Approximate values: calculated results with some random noise added.

Within approximate r2SCAN+rVV10 with HSE06 band edges, the barrier height ΦBp for rhombohedral CrGeTe3(0001) covered by cubic LiTl(100) (remark: this method failed a lab check: a barrier's change between two metals on one substrate) comes to about 0.39 eV.
Evaluating the segregation energy relative to bulk silicon for Bi replacing Ge or Si at the interface between Si0.5Ge0.5 and the Si(110) substrate (1.19×10¹⁴ per cm²) (remark: the alloy is an ordered stand-in) with approximate DFT (r2SCAN) gives -0.04 eV.
System: Se in an hcp Co matrix (T = 600 K); functional: approximate DFT (r2SCAN); intergranular segregation free energy: -0.4 eV.
Evaluating the (-1/-2) CTL above the VBM for the complex formed by N on the S site and a S-site vacancy (N_S–V_S) in 2H-MoS2 (#194) (remark: N_S–v_S(-2) has its parts in two layers; at or just beyond a band edge in HSE06) with approximate hybrid DFT (HSE06) gives about 1.3 eV.
Here the metastable (-1/-2) CTL above the VBM for the complex formed by In on the Hf site and N on the O site (In_Hf–N_O) in baddeleyite-type HfO2 is given by approximate DFT (r2SCAN) as about 1.03 eV.
